Output of a DFT surrogate for real and hypothetical materials (not calculations)

Task: estimate the ML-r²SCAN+rVV10 result for C22H24CdBr2Sr8O2S2 (P-1).
Answer: electron effective mass m* 2.06 m_0